1. Ca₁₆Sc₄Ag₅Rh₁₅ in Amm2, #38: ML-r²SCAN lowest plasma frequency 2.23 eV
2. Sr₄Ag₃S in Pm, #6: ML-r²SCAN lowest plasma frequency 1.76 eV
3. HfTi₇Mn₁₆As₂₈P₄ in Cm, #8: ML-r²SCAN lowest plasma frequency 1.16 eV
4. Mn₁₅Co₂Rh₃ in P3, #143: ML-r²SCAN lowest plasma frequency 1.61 eV